Approximate values from a learned model for materials that may not exist (not calculations).

When lead-zinc melilite (ZnPb₂Si₂O₇) is calculated with ML-DFT-r2SCAN (remark: without LO-TO splitting), the highest phonon wavenumber at q = 0 (without LO–TO splitting) is 1002 cm⁻¹. When Be₂BaTe₂O₇ (space group P1) is calculated with ML-DFT-r2SCAN, the predicted band gap is 3.75 eV. When amorphous Mg20In10Te57Se13 is calculated with ML-r2SCAN with HSE06's shift (remark: a learned potential made the glass; this method failed a lab check), the predicted E_g (Tauc) is 1.11 eV. We ran ML-DFT-HSE06 on BeNaP (space group P6₃/mmc) and found that its predicted band gap is 2.08 eV.